Estimates for ideal, clean interfaces

With ML-r2SCAN+rVV10, we obtain for cubic AlAs (110) on top of trigonal MgO₂H₂ (0001) a work of separation W_sep of 0.3 J/m2.
Calculations on hexagonal WS₂ (0001) on top of pyrite-type RuTe₂ (111) with ML-r2SCAN+rVV10 yield a work of separation W_sep of 0.3 J/m2.